Estimates, from a fitted model

Table. ML-estimated C_11 [GPa].
SrBr2O6 is 56
cesium hexabromoselenate (Cs2SeBr6) is 19.3
BrHMg is 73
ZrTiI1.3F5.2 (Pm-3m) is 138
PtGa3 is 165
Ag0.99Au0.01 is 126
Mn0.64Fe0.36Al2O4 is 264
ZrTe2O8 is 265